| Formula | Space group | Theory | E_coh [eV per atom] |
|---|---|---|---|
| ScZr2Mn9 | R-3m | ML-r²SCAN | 3.79 |